Estimates, from a fitted model

# ML-estimated Debye temperature [kelvins]; ML-estimated highest optical mode frequency [cm⁻¹]
DyBIr3, 292 501
CsMgP, 247 321
Cs6Co3BAs5, 147 700
SmRu0.5Os1.5P2, 322 436
Pr0.79Fe2.21, 264 282
Fe3IrP, 330 428
HfSb, 254 201
ZnFe3C, 450 672
SnIrP, 346 382
orthorhombic GdTbSrHoEuNi5 (space group Pnma), 202 239
LiTa2O4, 419 717
CoRuSeSi, 348 423
BaHo3Co2As5, 266 253
Bi2Zn3, 158 181
Bi2FeRh, 172 206
W5PB2, 405 602
Ir1.0285Cr0.1815Te2, 208 226
AlV2As2, 378 384
NbNi2Sn0.7Ge0.3, 222 237
LaSn1.59Pb1.41, 164 130
Ti5Ge2Mn, 403 363
Sr2CuTe0.56W0.44O6, 396 814
PrSiAu, 258 293
TiC0.174B0.696 (space group Fm-3m), 827 885